Estimated by a model fitted to DFT

4H-silicon carbide, Cu_i-Be_Si complex / surrogate HSE / binding energy E_b (neutral pair from neutral constituents, energy released on pairing) 4.07 eV
baddeleyite-type hafnia, N_i-Sn_Hf complex / ML-predicted HSE / binding energy E_b (Sn_Hf× + N_i•• → (Sn_Hf-N_i)••, energy released on pairing) 0.3 eV
alpha-Al2O3 in R-3c, Ga on Al's site next to interstitial K / surrogate HSE / binding energy E_b (neutral pair from neutral constituents, energy released on pairing) 1.16 eV